Output of a DFT surrogate for possibly hypothetical materials.

Formula, Functional, Valence offset (film less substrate) [eV]
rhombohedral NaScO2(10-14) on a cubic CaO(100) substrate, ML-r2SCAN+rVV10 with HSE06 band edges, -0.43
rhombohedral Sr2NBr(10-14) on a cubic BaTe(100) substrate, ML-r2SCAN+rVV10 with HSE06 band edges, 0.13
"rhombohedral MoS2(0001) on an orthorhombic BaTiO3(100) substrate, fit 4", ML-r2SCAN+rVV10 with HSE06 band edges, 1.52
6H SiC(10-10) on P63/mmc MoSe2(0001), ML-r2SCAN+rVV10 with HSE06 band edges, -0.76
Cmc21 Ag5SbS4(010) on P4/nmm BiOF(001), ML-r2SCAN+rVV10 with HSE06 band edges, 1.67
tetragonal CuGaTe2(110) on an orthorhombic FeP2(101) substrate, ML-r2SCAN+rVV10 with HSE06 band edges, 0.28
I-42m Zr3GeO8(101) on Im-3 IrSb3(110), ML-r2SCAN+rVV10 with HSE06 band edges, -3.64
"cubic MgS(100) on a cubic InP(100) substrate, fit 2", ML-r2SCAN+rVV10 with HSE06 band edges, -1.47